Machine-learning estimates, not calculations

estimated r2SCAN+rVV10 gives tungsten carbide (10-11) grown on scandium monosulfide (100) a work of separation (WoS) of 2.79 J m-2.
estimated r2SCAN+rVV10 predicts that P63/mmc Co(10-10) on Pbcn V2C(010) has a work of separation (WoS) of 4.53 J m-2.
estimated r2SCAN+rVV10 predicts that molybdenum (110) grown on yttrium chromite (001) (remark: this method failed a lab check: work of separation) has a work of separation (WoS) of 2.62 J m-2.
estimated r2SCAN+rVV10 gives Fm-3m Co2FeAl(111) on P-3m1 AgScSe2(10-10) (remark: this method failed a lab check: work of separation) a work of separation (WoS) of 2.26 J m-2.
estimated r2SCAN+rVV10 predicts that barium calcium tungstate (112) grown on zinc selenide (110) has a work of separation (WoS) of 0.87 J m-2.
estimated r2SCAN+rVV10 gives BaAg5 (11-21) grown on dititanium carbide (111) a work of separation (WoS) of 2.69 J m-2.
estimated r2SCAN+rVV10 predicts that hafnium ditelluride (0001) grown on lanthanum tristannide (111) has a work of separation (WoS) of 0.54 J m-2.
estimated r2SCAN+rVV10 gives tantalum (110) grown on rhombohedral alumina (01-12) (remark: this method failed a lab check: work of separation) a work of separation (WoS) of 2.04 J m-2.